Machine-learning estimates, not calculations

4H-silicon carbide (P6_3mc), Ta_i migration, +3 charge state by ML-estimated r²SCAN => migration barrier 2.27 eV
monoclinic hafnium oxide, As_Hf–N_i pair by estimated HSE => complex binding energy for As_Hf[+1] + N_i[-1] -> (As_Hf–N_i)[0] (energy cost of separating the pair) 1.36 eV
diamond cubic Si (Fd-3m), interstitial H next to interstitial vanadium (V, which isn't a vacancy) by surrogate HSE (remark: shallow levels aren't counted) => transition level ε(+1/0) measured from the VBM 0.65 eV
sapphire (alumina), Se_O–Cu_i pair by ML-estimated HSE (remark: shallow levels aren't counted) => transition level ε(+1/-1) measured from the VBM 7.06 eV
gallium nitride, v_N–Li_i pair by ML-estimated HSE (remark: shallow levels aren't counted) => transition level ε(+2/+1) measured from the VBM 2.38 eV
wurtzite AlN (P63mc), C on N's site next to Mn on Al's site by ML-estimated HSE (remark: shallow levels aren't counted) => transition level ε(0/-1) measured from the VBM 2.3 eV
fluorite-type cobalt disilicide (Fm-3m), migration of the Mg_Si–v_Si pair by ML-r²SCAN => migration barrier 2.11 eV
α-quartz germanium dioxide (P3_121), P_O–C_i pair by estimated HSE (remark: shallow levels aren't counted) => transition level ε(+3/+2) measured from the VBM 1.25 eV
hexagonal lanthanum oxide (P-3m1), Zr_La–Ni_i pair by ML-predicted HSE (remark: shallow levels aren't counted) => transition level ε(+1/-1) measured from the VBM 4.69 eV
zinc selenide, Hf_Zn–Cu_i pair by ML-predicted HSE => complex binding energy for Hf_Zn[0] + Cu_i[0] -> (Hf_Zn–Cu_i)[0] (energy cost of separating the pair) 0.85 eV
monoclinic zirconia (P2_1/c), B_Zr–N_O pair by surrogate HSE (remark: shallow levels aren't counted) => transition level ε(+3/+2) measured from the VBM 1.71 eV
CuAu-I ordered InGaAs2, Ga_As–Li_In pair, ordered alloy structure by ML-estimated HSE => complex binding energy for Ga_As[+1] + Li_In[0] -> (Ga_As–Li_In)[+1] (energy cost of separating the pair) 1.48 eV
α-quartz silica (P3_221), B_i migration, +1 charge state by surrogate r²SCAN => migration barrier 1.66 eV
wurtzite ZnO (P63mc), Ba on Zn's site next to interstitial Co by ML-HSE => complex binding energy for Ba_Zn[0] + Co_i[+2] -> (Ba_Zn–Co_i)[+2] (energy cost of separating the pair) 0.06 eV
tetragonal rutile tin dioxide, Mg_Sn–N_O pair by ML-estimated HSE (remark: shallow levels aren't counted) => transition level ε(+5/+4) measured from the VBM 0.14 eV